According to ML-r²SCAN+rVV10 with HSE06 band edges, orthorhombic PtGeSe(010) on top of hexagonal CdS(10$\bar{1}$0) has a barrier height for holes going from PtGeSe to CdS of 0.8 eV.

According to ML-r²SCAN+rVV10 with HSE06 band edges, TiO$_{2}$(110) [P4$_{2}$/mnm] on top of tetragonal CuGaS$_{2}$(101) has a barrier height for holes going from TiO$_{2}$ to CuGaS$_{2}$ of -2.3 eV.